monolayer SnS on RhTe2 | ML-r²SCAN+rVV10 | unrelaxed work of separation: 0.40 J/m²
NiAl(110)/1L-GeS | ML-r²SCAN+rVV10 | unrelaxed work of separation: 1.31 J/m²
In(101)/1L-SnO | ML-r²SCAN+rVV10 | unrelaxed work of separation: 0.37 J/m²
TiTe2/1L-BiOI | ML-r²SCAN+rVV10 | unrelaxed work of separation: 0.22 J/m²
PdBi2/1L-WS2 | ML-r²SCAN+rVV10 | unrelaxed work of separation: 0.34 J/m²
Al(111)/1L-SnS2 | ML-r²SCAN+rVV10 | unrelaxed work of separation: 6.66 J/m²
monolayer Bi2Te3 on TaS2 | ML-r²SCAN+rVV10 | unrelaxed work of separation: 0.29 J/m²
Au(100)/1L-PdS2 | ML-r²SCAN+rVV10 | unrelaxed work of separation: 0.79 J/m²